Er5NiS4 (I4/m); ML-HSE06 hybrid DFT (remark: 4f levels left out); predicted band gap: 0.0 eV